Estimates for ideal, clean interfaces

ML-predicted r2SCAN+rVV10 predicts that a Cr (110)/scheelite-type SrMoO4 (001) stack (remark: this method failed a lab check: a work of adhesion's change between two substrates) has a work of separation of 1.5 J m⁻².
ML-predicted r2SCAN+rVV10 gives a film of cubic Pd3Sn (111) on SiO2 (101) (P4_12_12) (remark: this method failed a lab check: work of separation) a work of separation of 1.9 J m⁻².
ML-predicted r2SCAN+rVV10 gives R-3 NaBiO3(0001) on Pnma SnSe(100) a work of separation of 0.4 J m⁻².
ML-predicted r2SCAN+rVV10 gives a film of cubic CoSi (110) on cubic Li2Se (110) (remark: this method failed a lab check: work of separation) a work of separation of 1 J m⁻².
ML-predicted r2SCAN+rVV10 predicts that a film of orthorhombic Fe3C (010) on cubic PdCu3 (111) has a work of separation of 3.7 J m⁻².
ML-predicted r2SCAN+rVV10 gives a film of tetragonal Cr5B3 (001) on tetragonal Ir3Si (001) a work of separation of 6.8 J m⁻².
ML-predicted r2SCAN+rVV10 predicts that a film of cubic Fe4N (111) on cubic LaCd (100) has a work of separation of 2.9 J m⁻².
ML-predicted r2SCAN+rVV10 gives Im-3m Nb(100) on I-42m NiSi3P4(100) (remark: this method failed a lab check: work of separation) a work of separation of 4.2 J m⁻².